Surrogate-model predictions for possibly hypothetical materials (not simulated directly).

Task: estimate the ML-r2SCAN result for W5FeB18 (P3m1).
Answer: plasma frequency along the direction where it is lowest 2.1 eV

Q: What does ML-r2SCAN give for TiGeRhPd (Pmmm, no. 47)?
A: The plasma frequency along the direction where it is lowest is 3.6 eV.

Q: What does ML-r2SCAN give for RhPt6Y (P2/m)?
A: The plasma frequency along the direction where it is lowest is 3.9 eV.

Task: estimate the ML-r2SCAN result for Sr4Hg3Sb (I4/mmm, no. 139).
Answer: plasma frequency along the direction where it is lowest 2.5 eV

Task: estimate the ML-r2SCAN result for HfCo4B (P6/mmm, no. 191).
Answer: plasma frequency along the direction where it is lowest 3.0 eV

Q: What does ML-r2SCAN give for Sr2Mn7Zn35Pd3Au14 (I4/mmm, no. 139)?
A: The plasma frequency along the direction where it is lowest is 2.9 eV.

Task: estimate the ML-r2SCAN result for ScTaFe2 (P4/mmm, no. 123).
Answer: plasma frequency along the direction where it is lowest 2.5 eV

Q: What does ML-r2SCAN give for ErLiSn (P-62m)?
A: The plasma frequency along the direction where it is lowest is 1.0 eV.